Surrogate-model predictions

cubic PbTe(110) covered by hexagonal Zr5Al3C(10-10)
functional: estimated r2SCAN+rVV10
remark: this method failed a lab check: work of separation
work of separation: 1.45 J/m²